Surrogate-model predictions for possibly hypothetical materials (not first-principles results).

* MgBe2F6 [No. 136]: ML-DFT-r2SCAN refractive index anisotropy (Δn) 0.01
* Cr(110) on GeO2(0001) (quartz structure): ML-r²SCAN+rVV10 (remark: this method failed a lab check) work of adhesion Wad (at most 2γ_metal) 1.0 J m-2
* CdBeSe2 [No. 8]: ML-r²SCAN+rVV10 and r²SCAN centre of the most intense infrared absorption band 454 cm^-1
* Ca2Ti3I2Cl12 [No. 5], temp. 300 K: ML-r²SCAN+U+rVV10 median free path of the heat carriers 13 nm